Estimated by a model fitted to DFT

ML-estimated r²SCAN+rVV10 run on cubic Nb(100)/rhombohedral LiRhO₂(101̄4) interface (remark: this method failed a lab check: work of separation) finished: work of separation W_sep = 3.8 J/m2
ML-estimated r²SCAN+rVV10 run on orthorhombic As₂SO₆(001)/trigonal BaZnO₂(101̄0) interface finished: work of separation W_sep = 0.53 J/m2
ML-estimated r²SCAN+rVV10 run on cubic Nb₃Au(100)/cubic TmAu(110) interface finished: work of separation W_sep = 3.16 J/m2
ML-estimated r²SCAN+rVV10 run on orthorhombic ZrO₂(100)/tetragonal Ba₄As₂O(001) interface finished: work of separation W_sep = 1.09 J/m2
ML-estimated r²SCAN+rVV10 run on tetragonal Mo₃B₂(100)/cubic Mo₃Ga(100) interface finished: work of separation W_sep = 5.23 J/m2
ML-estimated r²SCAN+rVV10 run on cubic TmAu(110)/orthorhombic Co₂Si(101) interface finished: work of separation W_sep = 3.38 J/m2
ML-estimated r²SCAN+rVV10 run on Tl(0001) on C-ended W2C(110) (ζ-Fe2N structure) (remark: this method has passed no lab check, and failed one on pairs that react) finished: work of separation W_sep = 1.52 J/m2
ML-estimated r²SCAN+rVV10 run on trigonal Sb₂Te(0001)/cubic Cs₂TeBr₆(111) interface (remark: this method failed a lab check: work of separation) finished: work of separation W_sep = 0.22 J/m2
ML-estimated r²SCAN+rVV10 run on cubic PdSb₂(110)/cubic YNiSb(110) interface (remark: this method failed a lab check: work of separation) finished: work of separation W_sep = 2.03 J/m2
ML-estimated r²SCAN+rVV10 run on cubic ZrW₂(110)/cubic Cu₃TaSe₄(110) interface (remark: this method failed a lab check: work of separation) finished: work of separation W_sep = 2.74 J/m2
ML-estimated r²SCAN+rVV10 run on cubic LaBi(100)/cubic ScRh₃(111) interface finished: work of separation W_sep = 2.29 J/m2
ML-estimated r²SCAN+rVV10 run on I4/mmm WSi2(001) on Pm-3m TmMg(100) finished: work of separation W_sep = 3.76 J/m2
ML-estimated r²SCAN+rVV10 run on tetragonal MoSi₂(001)/hexagonal PrBr₃(112̄0) interface (remark: this method failed a lab check: work of separation) finished: work of separation W_sep = 0.39 J/m2
ML-estimated r²SCAN+rVV10 run on Pa-3 PdSb2(110) on Pm-3m NdCd(110) finished: work of separation W_sep = 2.29 J/m2
ML-estimated r²SCAN+rVV10 run on Cmcm Y3Ge4(001) on Fm-3m Rh(100) finished: work of separation W_sep = 4.02 J/m2
ML-estimated r²SCAN+rVV10 run on monoclinic TaAs₂(201̄)/cubic Mo₃Si(110) interface finished: work of separation W_sep = 3.47 J/m2
ML-estimated r²SCAN+rVV10 run on SnO₂(110) covered by Bi(0001) (remark: this method failed a lab check: a work of adhesion's change between two substrates) finished: work of separation W_sep = 0.7 J/m2
ML-estimated r²SCAN+rVV10 run on hexagonal Ru(101̄1)/monoclinic Ir₄Si₅(001) interface finished: work of separation W_sep = 4.24 J/m2
ML-estimated r²SCAN+rVV10 run on Pnnm CrB4(100) on C2/m Sr2Ru3O10(10-1) finished: work of separation W_sep = 4.8 J/m2
ML-estimated r²SCAN+rVV10 run on orthorhombic LaRh(111)/TaN(101̄1) (P6̄m2) interface finished: work of separation W_sep = 3.08 J/m2
ML-estimated r²SCAN+rVV10 run on Fm-3m Co(100) on Cmcm Pd3S(001) finished: work of separation W_sep = 3.17 J/m2
ML-estimated r²SCAN+rVV10 run on hexagonal NbSi₂(101̄0)/tetragonal CuAl₂(101) interface finished: work of separation W_sep = 2.94 J/m2
ML-estimated r²SCAN+rVV10 run on trigonal InSiTe₃(0001)/cubic HfO₂(111) interface finished: work of separation W_sep = 0.3 J/m2
ML-estimated r²SCAN+rVV10 run on P63/mmc AuSn(10-11) on P42/mnm MgSb2O6(100) (remark: this method failed a lab check: work of separation) finished: work of separation W_sep = 1.25 J/m2